{"compound": "AuAsSe", "space_group": "Pca21", "system": "at 300 K", "method": "ML-r²SCAN+rVV10", "frequency below which heat is carried (50%) [cm-1]": 36.6}
{"compound": "LiMgF3", "space_group": "Cmcm", "system": "at 300 K", "method": "ML-r2SCAN", "frequency below which heat is carried (50%) [cm-1]": 117}